Calculated results with some random noise added

Calculations on a Si vacancy (V_Si) in alpha-quartz SiO₂ (space group P3₂21, no. 154) with approximate HSE06 (remark: the host may rearrange around v_Si(-2); v_Si(-3) may not be converged) yield a (2−/3−) triple acceptor level below the conduction band of 2.37 eV.
Calculations on diffusion of Si-site Ge via Si vacancies in C54 TiSi₂ with approximate r2SCAN yield a migration energy barrier along the [3 -1 0] direction of 0.02 eV.
With approximate r2SCAN, we obtain for diffusion of Si-site C via Si vacancies in Si (singly negative, unpaired electrons: 1) a migration barrier for 3D diffusion of 2.98 eV.
Calculations on As hopping between interstitial positions in bulk 2H-WS₂ (singly positive, unpaired electrons: 2) with approximate HSE06 (remark: r2SCAN's barrier changed by -0.22 eV from the smaller supercell to the larger, so it may not be converged in the cell's size) yield a barrier to migration along the (0 0 1) plane of 0.3 eV.
Calculations on a substitutional N impurity at the O site paired with a substitutional Hf impurity at the Ge site (N_O–Hf_Ge) in hexagonal GeO₂ with approximate HSE06 yield a binding energy for (Hf_Ge-N_O)′ from Hf_Ge× + N_O′ (> 0 is attractive) of -0.87 eV.
With approximate HSE06, we obtain for a substitutional C impurity at the As site paired with an As-on-B antisite (C_As–As_B) in cubic BAs (remark: As_B–C_As(0) can rearrange into a lower defect; As_B–C_As can rearrange into a lower defect) a binding energy for neutral pair from neutral constituents (> 0 is attractive) of 2.61 eV.
Calculations on a substitutional Zn impurity at the Al site paired with a substitutional Be impurity at the Al site (Zn_Al–Be_Al) in AlN with approximate HSE06 yield a (0/−) acceptor level above the valence band of 0.64 eV.
Calculations on a substitutional N impurity at the O site (N_O) in rutile SnO₂ with approximate HSE06 (remark: N_O(+4) may not be converged; the host may rearrange around N_O(+4)) yield a (4+/0) transition level above the valence band of 0.21 eV.
Calculations on an O vacancy paired with a substitutional Na impurity at the Zn site (V_O–Na_Zn) in ZnO with approximate HSE06 (remark: a level of Na_Zn may be missing) yield a binding energy for neutral pair from neutral constituents (> 0 is attractive) of 2.14 eV.
Calculations on an In vacancy (V_In) in cubic In₂O₃ with approximate HSE06 yield a (0/3−) transition level above the valence band of 1.8 eV.
With approximate HSE06, we obtain for a substitutional Si impurity at the Sc site paired with a substitutional Si impurity at the Sc site (Si_Sc–Si_Sc) in cubic Sc₂O₃ a binding energy for (Si_Sc-Si_Sc)× from Si_Sc′ + Si_Sc• (> 0 is attractive) of 0.28 eV.
Calculations on a N vacancy paired with a substitutional Mg impurity at the B site (V_N–Mg_B) in h-BN with approximate HSE06 (remark: at or just beyond a band edge in HSE06) yield a (2+/+) double donor level above the valence band of -0.12 eV.
With approximate r2SCAN, we obtain for diffusion of Au-site In via Au vacancies in Au a migration barrier for 3D diffusion of 0.5 eV.
Calculations on a substitutional Y impurity at the Hf site paired with a substitutional Y impurity at the Hf site (Y_Hf–Y_Hf) in hafnon (HfSiO₄) with approximate HSE06 yield a binding energy for (Y_Hf-Y_Hf)′ from Y_Hf′ + Y_Hf× (> 0 is attractive) of -0.1 eV.
With approximate HSE06, we obtain for Si on In's site next to a vacancy of As in CuAu-I ordered InGaAs2 (space group P-4m2) (an ordered alloy) (remark: the host may rearrange around Si_In–v_As(0)) a (2+/0) transition level above the valence band of 0.71 eV.
Calculations on a substitutional Y impurity at the Hf site paired with a substitutional Y impurity at the Hf site (Y_Hf–Y_Hf) in ferroelectric orthorhombic HfO₂ with approximate HSE06 (remark: the host may rearrange around Y_Hf–Y_Hf(+1)) yield a (+/0) donor level above the valence band of 0.15 eV.